Calculated results with some random noise added

When Mo interstitial migration in wurtzite GaN (q=+3, unpaired electrons: 3) is calculated with approximate HSE06 (remark: If the spin changes on the way, to 1 unpaired electrons, the barrier in r2SCAN could be as low as 1.70 eV; If the spin changes on the way, to 1 unpaired electrons, the barrier in HSE06 could be as low as 1.93 eV), the migration barrier (within the (0 0 1) plane) is 2.1 eV.
We ran approximate r2SCAN on B interstitial migration in α-quartz SiO2 (q=+3) and found that its migration barrier (along [0 0 1]) is 0.43 eV.
When a defect pair of a vacant C site and a Si-on-C antisite in 4H-SiC is calculated with approximate HSE06 (remark: Si_C–v_C can rearrange into a lower defect), the binding energy (positive if they attract) (Si_C(0) + v_C(-1) → Si_C–v_C(-1)) is 1.65 eV.
When a defect pair of a vacant O site and a N dopant on an O site in θ-Al2O3 is calculated with approximate HSE06 (remark: a lower state of N_O–v_O(+2) may be missing), the binding energy (positive if they attract) (N_O(0) + v_O(+2) → N_O–v_O(+2)) is 0.17 eV.